Estimates, from a fitted model

Columns: ML-estimated energy gap [electronvolts]; ML-estimated atomic volume Ω [Å³ per atom]; ML-estimated highest phonon frequency [cm⁻¹]; ML-estimated formation enthalpy [eV/atom]
Hf2N2O: 2.90 12.5 753 -2.47
C2/m H₃O₅: 3.44 9.8 3561 -0.20
AgAsK₂Se₄: 1.68 29 286 -0.64
GaFeSe₃: 1.21 22 307 -0.58
YBeNb₃O₁₀: 3.79 11.7 956 -3.11
Cs₆Ta₂Bi₂O₁₁: 3.20 21 781 -2.17
Na₄Mg(GeS₃)₂: 3.14 22 422 -1.16
Mg₂Ge₀.₉₉Al₀.₀₁: 0.72 22 255 -0.36
AgSe3: 1.34 25 247 -0.01
Sr₃CrV₀.₀₂As₂.₉₈H₀.₂₂: 0.51 27 500 -1.01
Nb2Cu3PSe11: 1.25 24 417 -0.49
NaGa₃Se₅: 2.80 25 295 -0.89
B₁₇H₁₇Se₂: 5.06 10.6 2811 -0.19
Al₃GeAg₃Se₈: 2.17 24 407 -0.65
CS₁.₉₂Se₀.₀₈: 3.67 26 1548 0.20
Sr₂.₅Ba₂.₅Nb₄O₁₅: 3.77 14.1 877 -3.20
Pnma Mo₀.₂S₀.₈O₃: 3.37 13.7 1476 -1.39
RbNd₀.₉₅Pr₀.₀₅GeS₄: 3.17 27 424 -1.49
C2/m Al0.61Ga1.39O3: 5.31 10.0 812 -2.63
I4/mmm Sr₀.₈₄Ba₁.₁₆SnO₄: 4.24 15.6 684 -2.76
Te₀.₈RuSe₁.₂: 0.64 19.1 279 -0.50
KFe₂LaO₅: 2.08 13.0 686 -2.39
Pr₆Hg₄Te₁₂Se: 0.98 32 182 -1.19
La₀.₁Lu₀.₉VO₄: 3.67 13.2 899 -3.14